crystal; space group; system; functional; isotopically pure κph [W/(m·K)]
CsMoF6; Immm; at 300 K; ML-r2SCAN+U; 0.59